Surrogate-model predictions for materials that may not exist (not simulated directly):

| Crystal | Symmetry | Case | Functional | Remark | Result |
|---|---|---|---|---|---|
| La₃UO₇ | Cmcm | - | ML-r2SCAN+U and HSE06 | - | total infrared intensity 11825 km/mol |
| MnFeOSi | F-43m | - | ML-DFT-r2SCAN | - | formation energy with spin-orbit coupling -0.92 eV/atom |
| V₅Cr₄Au | Pmmm | - | ML-r2SCAN+rVV10 | - | cohesive energy with spin-orbit coupling 4.27 eV/atom |
| gallium(III) oxide | C2/m | Pt(Ga) defect | ML-r2SCAN, against HSE06's band edges | - | defect's deepest level, from the nearer band edge 1.37 eV |
| BaYBi₂ | R3̄m | - | ML-r2SCAN+rVV10 | - | absorption of a small sphere in water (700 to 1350 nm) 10.8 μm²/μm³ |
| amorphous SiCaYOxNy (Si:Ca:Y = 68:29:3, O:N = 53:47) | - | - | ML-r2SCAN+rVV10 | a learned potential made the glass | mean bond length 2.008 Å |
| Li₂MnSnS₄ | Pmn2₁ | - | ML-r2SCAN shifted to the HSE06 gap | - | onset of direct absorption at 10 per μm 3.57 eV |
| ordered Ga₀.₅Al₀.₅LaSe₃ | R3 | - | ML-DFT-r2SCAN | - | transverse sound speed 1.98 km/s |
| FeNiSb₄ | P6̄2c | - | ML-DFT-r2SCAN | - | highest plasma frequency 3.35 eV |
| C₂₀H₂₂F₆S₂As | P1̄ | - | ML-r2SCAN+rVV10 shifted to the HSE06 gap | - | estimated onset above band gap 0.030 eV |
| Ca₄Al₂O | I4₁/amd | - | ML-DFT-r2SCAN | - | absorption of a small sphere in water (700 to 1350 nm) 4.72 μm²/μm³ |
| Co₂₀Ni₃Pt₃RhW₂ | P6̄m2 | - | ML-DFT-r2SCAN | - | reflectance (550 nm) 63.3 % |